Learned estimates of DFT results for known or invented materials (not calculations)

Calculations on PdNi2Ga4 (R-3m) with ML-r²SCAN yield a mean interband ε2 from 800 to 2500 nm of 33.8. Calculations on Y3Mg3IrPdAu (P-6) with ML-r²SCAN yield a mean interband ε2 from 800 to 2500 nm of 42.9. Calculations on La2Mg6Cd3Cu12Rh9 (Fmmm) with ML-r²SCAN yield a mean interband ε2 from 800 to 2500 nm of 44.9. Calculations on HfTi2Zn (Immm) with ML-r²SCAN yield a mean interband ε2 from 800 to 2500 nm of 38.0.